Estimates from a network trained on simulations for materials that may not exist (not simulated directly):

When Gd₂S₃ [No. 63] is calculated with ML-r2SCAN+U and HSE06, the high-frequency dielectric constant is 6.55.
When AlPb₃N₃ [No. 194] is calculated with ML-DFT (r2SCAN), the high-frequency dielectric constant ε∞ (r2SCAN) is 9.9.
We ran ML-hybrid DFT (HSE06) on Cs3ZnAgPF12 [P1] and found that its high-frequency dielectric constant is 2.25.
We ran ML-r2SCAN+U and HSE06 on RaBi₃Fe₃TiO₁₂ [No. 146] and found that its high-frequency dielectric constant is 5.75.
When Sr₄Hf₃Sn(BO₃)₈ [No. 148] is calculated with ML-DFT (r2SCAN), the high-frequency dielectric constant is 3.14.
When HfSn₂F₈ [No. 12] is calculated with ML-DFT (r2SCAN), the high-frequency dielectric constant ε∞ (r2SCAN) is 2.77.
When Ca₄Ti₂ZnIn₄O₁₅ [No. 2] is calculated with ML-DFT (r2SCAN), the high-frequency dielectric constant is 4.36.
We ran ML-hybrid DFT (HSE06) on Hg₂Br₃F₇ [No. 135] and found that its high-frequency dielectric constant is 3.12.